Estimated by a model fitted to DFT

{"formula": "monoclinic HfO2", "case": "Be_Hf substitution next to a Cu atom at an interstitial site", "xc": "ML-predicted HSE06", "pair binding energy (Be_Hf(0) + Cu_i(+2) → Be_Hf–Cu_i(+2)) [eV]": 1.61}
{"formula": "4H-SiC", "case": "nearest-neighbor pair of a Ni interstitial and Br in place of one Si atom", "xc": "ML-estimated HSE06", "pair binding energy at total charge 0 [eV]": 1.02}